Estimated by a model fitted to DFT

tetragonal MgGeP2(101) grown on orthorhombic Na3AgO2(110) was studied in ML-r2SCAN+rVV10, where its work of separation per unit area equals 1.56 J m⁻². the brookite-type TiO2(001)–Rh(111) interface was studied in ML-r2SCAN+rVV10 (remark: this method failed a lab check: a work of adhesion's change between two substrates), where its interface separation energy equals 1.45 J m⁻². Within ML-r2SCAN+rVV10, cubic RuAl(110) grown on rhombohedral TlBiTe2(01-12) (remark: this method failed a lab check: work of separation) is found to have a work of separation per unit area of 1.69 J m⁻². Within ML-r2SCAN+rVV10, cubic FeCo(110) grown on hexagonal La10Si8O3(10-10) is found to have a work of separation per unit area of 2.95 J m⁻². Within ML-r2SCAN+rVV10, hexagonal TaB2(10-11) grown on orthorhombic YF3(010) (remark: this method failed a lab check: work of separation) is found to have a work of separation per unit area of 0.61 J m⁻². hexagonal Sc5Si3(0001) grown on cubic GaAs(111)B was studied in ML-r2SCAN+rVV10 (remark: this method failed a lab check: work of separation), where its work of separation per unit area equals 2.49 J m⁻². Within ML-r2SCAN+rVV10, P6/mmm MgB2(10-11) on Fm-3m Ir(110) is found to have a work of separation per unit area of 4.34 J m⁻². orthorhombic Sb2S3(100) grown on monoclinic SrNb2O6(010) was studied in ML-r2SCAN+rVV10, where its work of separation per unit area equals 0.6 J m⁻². cubic NbN(100) grown on orthorhombic RuSb2(110) was studied in ML-r2SCAN+rVV10 (remark: this method failed a lab check: work of separation), where its work of separation per unit area equals 1.15 J m⁻². tetragonal NbGa3(001) grown on tetragonal ZnGa2Se4(100) was studied in ML-r2SCAN+rVV10 (remark: this method failed a lab check: work of separation), where its work of separation per unit area equals 1.15 J m⁻². the TiSi-ended Ti5Si3(0001)–Ir(111) interface was studied in ML-r2SCAN+rVV10 (remark: this method has passed no lab check, and failed one on pairs that react), where its interface separation energy equals 5.19 J m⁻². Within ML-r2SCAN+rVV10, monoclinic ScAl3N4(010) [wurtzite (11-20)] grown on hexagonal InGaO3(0001) is found to have a work of separation per unit area of 2.74 J m⁻².